Approximate values from a learned model for known or invented materials

## R-3m MgB9N(0001) on P42/nmc HfO2(100), fit 2
ML-r²SCAN+rVV10 with HSE06 band edges results
barrier height for holes going from MgB9N to HfO2: 3.1 eV

## Ag2 As1 Ge1 La1 (I4mm, no. 107)
ML-r²SCAN results
Drude plasma frequency: 3.2 eV

## Ba1 Ir2 O13 Ru1 Sr4 (C2/c, no. 15)
ML-r²SCAN results
Tr(κL)/3 of the isotopically pure material at 300 K (BTE, r2SCAN functional): 1.6 W/mK

## Li1 Ni2 Pd9 Te2 (P4/mmm, no. 123)
ML-r²SCAN results
shear modulus G: 44 GPa

## Ni1 Pd7 (I4/mmm, no. 139)
ML-GGA-PBEsol results
resistivity ρ at 300 K: 7 uOhm cm

## potassium magnesium fluoride (110)–palladium (001) interface
ML-r²SCAN+rVV10 with HSE06 band edges results
n-type Schottky barrier: 4.0 eV

## Ba1 Fe1 Zn1 (P3m1, no. 156)
ML-r²SCAN results
Drude plasma frequency: 2.6 eV

## PdCoO2/3C-SiC (110) stack
ML-r²SCAN with HSE06 band edges results
remark: this method failed a lab check
n-type Schottky barrier: 0.4 eV

## amorphous Si66Ca22Zr12 oxynitride with 44% N
ML-r²SCAN+rVV10 results
remark: a learned potential made the glass
E_form: -2.3 eV/atom

## amorphous Sn30In15Se55
ML-r²SCAN+rVV10 results
remark: a learned potential made the glass
density (d): 5.5 g/cm3

## O6 Pt1 Sn1 Sr2 (P2_1/c, no. 14), Sr vacancy (VSr), in the growth that favours it most
ML-r²SCAN with HSE06 band edges results
remark: further charges may be stable
defect formation energy with EF halfway between the VBM and CBM: 2.6 eV

## Se9H12N6OTe (P-1)
ML-r²SCAN+rVV10 results
hole eff. mass: 3.2 m_0

## As1 B1 Rh3 Sr1 (Cmcm, no. 63), (100)-oriented surface
ML-r²SCAN results
surface energy per unit area: 1.4 J/m^2

## TmMg (110)/sodium fluoride (100)
ML-r²SCAN+rVV10 results
remark: this method failed a lab check
W_sep: 0.5 J/m^2

## Al2 Au10 Sb3 Zn5 (P4mm, no. 99)
ML-GGA-PBEsol results
bulk elastic modulus: 109 GPa

## F6 Hg4 O1 (P6_3mc, no. 186)
ML-r²SCAN results
estimated band gap: 0.4 eV

## Ba3Ir2Zn7 (I4/mmm), neutral Zn vacancy, Zn-rich
ML-r²SCAN results
formation energy: 1.1 eV

## Al1 Au3 Pd4 (I4/mmm, no. 139)
ML-r²SCAN results
shear modulus G: 43 GPa

## Al6 O15 Y4 (Ima2, no. 46)
ML-r²SCANh results
remark: without LO-TO splitting
highest Γ-point phonon frequency: 904 cm⁻¹

## Ga2 Ti5 Zn2 (Pbcm, no. 57), interstitial Zn diffusion, path: the easiest
ML-r²SCAN on a learned potential's paths results
migration energy ΔEm: 0.3 eV

## rhodium, dilute Zr impurity
ML-r²SCAN results
ΔH_sol (elemental solute reference): -2.3 eV

## calcium oxide (100)/BaZrN2 (001)
ML-r²SCAN+rVV10 results
remark: this method failed a lab check
W_sep: 0.6 J/m^2

## ScNi/zinc selenide (110) stack
ML-r²SCAN with HSE06 band edges results
remark: this method failed a lab check
n-type Schottky barrier: 0.4 eV

## Si25.7Y8.1Ca4.5B2.4O34.4N24.9 glass
ML-r²SCAN+rVV10 results
remark: a learned potential made the glass
E_form: -2.3 eV/atom